Machine-learning estimates, not calculations

cubic TiIr₃(110)/rutile IrO₂(101) | estimated r²SCAN+rVV10 | work of separation 3.98 J/m²
cubic KMgF₃(110)/hexagonal AgCoO₂(101̄0) | estimated r²SCAN+rVV10 | work of separation 0.62 J/m²
P63/mmc Ti2AlN(0001) on Im-3m Li(110) | estimated r²SCAN+rVV10 | work of separation 2.21 J/m²
rutile CoF₂(101)/palmierite-type Sr₃V₂O₈(0001) | estimated r²SCAN+rVV10 | work of separation 0.86 J/m²